# Values estimated by a neural network

formula, space group, functional, "maximum harvesting FOM (e31,f)²/(ε_0ε_r) [GPa]"
Zn₃Be₉PoSe₁₁, P3m1, ML-r²SCAN, 0.3
CrGeMoO₆, P4₂nm, ML-r2SCAN+U and HSE06, 1.1